Properties predicted by machine learning:

We ran ML-DFT (r2SCAN) on copper dissolved at low concentration in Re (P6<sub>3</sub>/mmc) and found that its heat of solution ΔH<sub>sol</sub> from the pure element is 0.74 eV. When iron dissolved at low concentration in body-centered cubic Ni is calculated with ML-DFT (r2SCAN), the heat of solution ΔH<sub>sol</sub> from the pure element is -0.24 eV. When copper dissolved at low concentration in body-centered cubic Ga (Im-3m) is calculated with ML-DFT (r2SCAN), the heat of solution ΔH<sub>sol</sub> from the pure element is 0.14 eV. We ran ML-DFT (r2SCAN) on a dilute In solute in Ta (Im-3m) and found that its heat of solution ΔH<sub>sol</sub> from the pure element is 0.12 eV.